# Values estimated by a neural network for possibly hypothetical materials

Calculations on Th3(BO3)4(111) surface (#220) with ML-r2SCAN yield a surface energy γ of 0.84 J/m^2.
Calculations on a TaNi3 (001) (Pmmn)/NiF2 (110) (P4_2/mnm) stack with ML-r²SCAN+rVV10 (remark: this method failed a lab check) yield a work of separation W_sep of 1.33 J/m^2.
With ML-r2SCAN, we obtain for the (0001) surface of SrHf2N3 (P-3m1) a surface energy γ of 1.16 J/m^2.
Calculations on amorphous Mg80As16Zr4 oxide with ML-r²SCAN with HSE06's shift (remark: a learned potential made the glass; this method failed a lab check) yield a predicted optical gap E_opt from Tauc extrapolation of 4.32 eV.